Surrogate-model predictions for real and hypothetical materials.

ML-r2SCAN+U and HSE06 gives Lu2Ti2O7 (space group P1) an intensity of the strongest infrared line of 1605 km/mol.
ML-r2SCAN+U predicts that Na2Mn4Ni4AgO11 (space group P-1) has a magnetic moment per atom of 0.004 Bohr magnetons per atom.
ML-DFT (r2SCAN) gives NaMg5CdInO8 (space group Immm) an elastic modulus c33 of 274 GPa.
ML-r2SCAN+rVV10 with HSE06 band edges gives the tetragonal Ag₂BaGeS₄(100)/cubic CaF₂(111) heterojunction a conduction band offset (Ag₂BaGeS₄ relative to CaF₂) of -3.19 eV.
ML-r2SCAN+rVV10 gives tetragonal Si₃Ge(112) [diamond structure (110)] deposited on tetragonal TmOI(001) a shortest distance across the interface of 3.78 Å.
ML-DFT (r2SCAN) gives SrCu2Zn5 (space group Immm) an rms Fermi velocity ⟨v_F²⟩^(1/2) of 8.0 ×10⁵ m/s.
ML-DFT (r2SCAN) gives AgAlTeSe (space group Cc) an estimated ∂E_g/∂(ln V) of -3.76 eV.
ML-DFT (r2SCAN) gives orthorhombic Pr₂Co₃Al₉ (space group Cmcm) a figure of merit ρλ along the optimal transport axis of 18.3 ×10⁻¹⁶ Ω m².
ML-r2SCAN+rVV10 gives a film of Cr(110) on scheelite-structured PbWO₄(001) a film–substrate separation of 1.35 Å.
ML-r2SCAN+rVV10 shifted to the HSE06 gap gives trigonal dicesium cerium hexachloride (Cs₂CeCl₆) (space group P-3m1) a refractive index n (λ → ∞) of 1.79.
ML-hybrid DFT (HSE06) predicts that tetragonal C₃H₆N₂O (space group I4₁/a) has an estimated E_g (direct) of 6.57 eV.
ML-DFT (r2SCAN) predicts that the (001) surface of BeAs2 (space group C2/c) has a filled surface-state level above E_v of 0.192 eV.
ML-DFT (r2SCAN) predicts that orthorhombic YNi₉Au₁₇ (space group Imm2) has a magnetic moment per atom of 0.018 Bohr magnetons per atom.
ML-DFT (r2SCAN) predicts that HfY2Ba3 (space group P4/mmm) has a K of 18 GPa.
ML-r2SCAN, against HSE06's band edges predicts that a copper atom occupying a gallium lattice site (Cu_Ga) in triclinic InGa₃O₆ (space group P-1) has a trap depth of the deepest defect level, relative to the nearest band edge of 1.53 eV.
ML-r2SCAN+rVV10 gives trigonal Fe₂In₂S₅ (space group P-3m1) a hole density-of-states effective mass of 6.0 m_e.